Values estimated by a neural network for known or invented materials:

Ga2Te3 [Fddd], interstitial Ga (Ga_i) diffusion, ion charge: 3, path: the easiest by ML-HSE06 on a learned potential's paths => E_mig 0.74 eV